Neural-network predictions for real and hypothetical materials:

Calculations on a-Sn–Sb–Te (22 at.% Sn, 52 at.% Sb and 26 at.% Te) with ML-r2SCAN+rVV10 (remark: a learned potential made the glass) yield a tensile modulus of 30.5 GPa.
With ML-r2SCAN+U, we obtain for the (011) Cr2Bi2AsP3O16 surface (#2) (from the bulk band edges) an E_vac − E_VBM of 7.35 eV.
Calculations on AgVZnSnSe4 (#82) with ML-DFT-HSE06 yield an estimated band gap of 0.77 eV.
With ML-DFT-r2SCAN, we obtain for a-SrHfLuInOx (Sr:Hf:Lu:In = 46:20:20:14) (remark: a learned potential made the glass) a DC dielectric constant of 14.7.